Properties predicted by machine learning (not first-principles results).

Formula; Symmetry; System; Theory; Result
Pd4InZn; P21/m; (001) surface; ML-RPBE; E_ad of H using RPBE -0.20 eV
orthorhombic titanium niobium antimonide (Ti₃Nb₃Sb₂); #25; (010) surface; ML-DFT-r2SCAN; r2SCAN-calculated hydrogen adsorption energy ΔE_H -1.23 eV
PmNb3C4; R-3m; (01-18) surface; ML-RPBE; OH adsorption energy (RPBE) -0.55 eV
TiO; Fm-3m; (100) surface; an ML model of the study of adsorption in HSE06 (starting from r2SCAN's structures); energy of adsorption of OH from the Heyd–Scuseria–Ernzerhof (HSE06) functional -1.48 eV
monoclinic potassium lithium zinc oxide (KLiZn₃O₄); #8; (11-1) surface; an ML model of the study of adsorption in HSE06+D4 (starting from r2SCAN+rVV10's structures); ΔE_C* (HSE06+D4) 4.44 eV
cubic Se₆AlBi (100) surface; #200; -; ML-BEEF-vdW, on RPBE's structures; adsorption energy ΔE_H calculated with the BEEF-vdW functional 0.45 eV
rhombohedral intermetallic TiPt₂GaIn₂ (0001) surface; #160; -; ML-RPBE; E_ad of H using RPBE -0.07 eV
monoclinic scandium hafnium carbide (ScHf₃C₄); #12; (001) surface; an ML model of the study of adsorption in HSE06+D4 (starting from r2SCAN's structures); ΔE_F* (HSE06+D4) -1.51 eV
Pt4Ag3Au5; P-62m; (21-31) surface; ML-RPBE; E_ad of C using RPBE 2.58 eV
monoclinic Y₂Te₈Pd₁₀Au (101) surface; #10; -; ML-DFT-r2SCAN; r2SCAN-calculated hydrogen adsorption energy ΔE_H -0.15 eV
tetragonal intermetallic Ga₃Pd (001) surface; #129; -; an ML model of the study of adsorption in HSE06 (starting from r2SCAN's structures); sulfur adsorption energy calculated with the HSE06 hybrid functional -0.55 eV
rhombohedral hafnium titanium nitride (Hf₂TiN₂); #166; (01-15) surface; ML-RPBE; E_ad of O using RPBE -3.06 eV
monoclinic Al₄GeO₈ (10-1) surface; #12; -; ML-RPBE; E_ad of H using RPBE 0.86 eV
rhombohedral nickel copper phosphide (NiCu₂P); #160; (11-23) surface; an ML model of the study of adsorption in HSE06+D4 (starting from r2SCAN's structures); ΔE_C* (HSE06+D4) 3.25 eV
Co5Pt; Cmmm; (001) surface; ML-RPBE; E_ad of N using RPBE -0.17 eV
tetragonal intermetallic YCu₄Ga₂ (211) surface; #136; -; an ML model of the study of adsorption in HSE06 (starting from r2SCAN's structures); hydrogen adsorption energy calculated with the HSE06 hybrid functional -0.57 eV
orthorhombic lutetium cobalt carbide (LuCoC₂); #38; (010) surface; ML-RPBE; E_ad of C using RPBE 2.38 eV
orthorhombic Ag₆PAl (010) surface; #63; -; ML-RPBE; E_ad of H using RPBE 0.25 eV
TaCoP2; Pnma; (101) surface; ML-RPBE; OH adsorption energy (RPBE) -0.88 eV
orthorhombic SmAlGePd₄Au₂ (110) surface; #44; -; an ML model of the study of adsorption in HSE06 (starting from r2SCAN+rVV10's structures); sulfur adsorption energy calculated with the HSE06 hybrid functional -1.60 eV
orthorhombic scandium europium carbide (Sc₂EuC₃); #71; (112) surface; ML-DFT-r2SCAN; DFT-r2SCAN COOH adsorption energy -2.60 eV
orthorhombic lanthanum dialuminide (LaAl₂); #65; (010) surface; ML-RPBE; OH adsorption energy (RPBE) -1.42 eV
cubic vanadium iron nitride (V₇FeN₈); #225; (100) surface; an ML model of the study of adsorption in HSE06 (starting from r2SCAN's structures); oxygen adsorption energy calculated with the HSE06 hybrid functional 0.23 eV
B2 MoTa (110) surface; -; -; ML-RPBE; OH adsorption energy (RPBE) -1.35 eV
hexagonal intermetallic IrSn₂ (10-10) surface; #180; -; ML-RPBE; E_ad of H using RPBE -0.28 eV
tetragonal dicobalt boride (Co₂B); #140; (211) surface; an ML model of the study of adsorption in HSE06+D4 (starting from r2SCAN's structures); ΔE_N* (HSE06+D4) -0.70 eV
La6Mn2In2Ni16Pd; R3m; (11-20) surface; ML-RPBE; CO adsorption energy (RPBE) -1.96 eV
monoclinic titanium nitride (Ti₂₂N₂₉); #12; (001) surface; ML-RPBE; CO adsorption energy (RPBE) -0.76 eV
tetragonal MgCs₂GeS₄ (110) surface; #82; -; ML-RPBE; E_ad of H using RPBE 1.05 eV
orthorhombic rubidium silver tantalum sulfide (Rb₂AgTaS₄); #70; (011) surface; an ML model of the study of adsorption in HSE06+D4 (starting from r2SCAN's structures); ΔE_H* (HSE06+D4) 1.27 eV
Al6Re18Mo4Os3Rh; Pbcm; (100) surface; ML-DFT-r2SCAN; DFT-r2SCAN OOH adsorption energy 2.51 eV
tetragonal vanadium disilicide (VSi₂); #139; (110) surface; an ML model of the study of adsorption in HSE06 (starting from r2SCAN's structures); energy of adsorption of CO from the Heyd–Scuseria–Ernzerhof (HSE06) functional -1.85 eV